formula, space group, case, theory, remark, result
HfZnGa2, P42/mmc, -, ML-r2SCAN, -, plasma frequency 5.82 eV
"a-HfSiO4 covered by largely disordered CuTc, interfacial oxygen 4.5 nm⁻²", -, -, ML-r2SCAN, a learned potential made the glass, unrelaxed work of separation 1.64 J/m²
a-Se0.65Sb0.35, -, -, ML-r²SCAN+D3, a learned potential made the glass, formation energy -0.15 eV/atom
Fr8CuHg7F24, "P2/c, #13", "(010) surface plane, from the bulk band edges", ML-HSE06, -, ionization energy 6.89 eV
MgGe2Ga, "P6_3/mmc, #194", (10-12) surface plane, ML-r2SCAN, -, surface energy 0.68 J/m2
HfZnSi2, Cmcm, -, ML-r2SCAN, -, estimated band gap 0.00 eV
Sr4ZrIr2TaO12, "P-1, #2", -, ML-r2SCAN, -, shear modulus 72 GPa
Sr3Al10Bi5Sb2P3, "P6_3mc, #186", -, ML-r²SCAN+rVV10, -, shear modulus 33.9 GPa
Ca3PbS4, "I-43m, #217", (321) surface plane, ML-r2SCAN, -, ionization energy 4.75 eV
Cr (chromium), "Im-3m, #229", dilute-limit Ta incorporation, ML-r2SCAN, -, heat of solution from its element 0.64 eV
GeS(100) [Pnma] on ZrOS(100) [P2_13], -, -, ML-r²SCAN+rVV10 with HSE06 band edges, -, valence offset (film less substrate) 1.33 eV
a-Hf0.85Lu0.08Sr0.07Ox, -, -, ML-r²SCAN with HSE06's shift, a learned potential made the glass; this method failed a lab check, estimated Tauc gap 5.50 eV